Surrogate-model predictions

## lithium bromide (100) (Fm-3m) on top of sodium tetrafluoroaluminate (010) (Cmcm)
ML-estimated r2SCAN+rVV10 results
work of separation: 0.3 J/m²

## vanadium (100) (Im-3m) on top of strontium (10-11) (P6<sub>3</sub>/mmc)
ML-estimated r2SCAN+rVV10 results
work of separation: 1.5 J/m²